- ZnIr5Co2 in P-6m2, (10-10) surface: ML-r²SCAN surface energy γ 2.22 J/m2
- amorphous B0.56Al0.44O1.5: ML-r2SCAN with HSE06's shift (remark: a learned potential made the glass; this method failed a lab check) predicted Tauc gap energy ET 6.88 eV
- Al2GaYO6 in C2/c: ML-r²SCAN static k value 11.4
- Rh3Se8/InAlAs2 (110): ML-r²SCAN interface energy per unit area 0.46 J/m2
- a-Al2O3/crystalline HfZrN2 interface, with 2 O/nm² at the interface: ML-r²SCAN (remark: a learned potential made the glass; this method failed a lab check) gate electrode EWF 3.90 eV
- LiF (001) covered by Ru (0001): ML-r2SCAN+rVV10 with HSE06 band edges n-type Schottky barrier height 6.47 eV
- Rb4Sc2As4S17 in C2/c: ML-r²SCAN average electron effective mass 2.9 m_0
- AlGd3S in Pm-3m: ML-r2SCAN+U rigidity modulus 41.3 GPa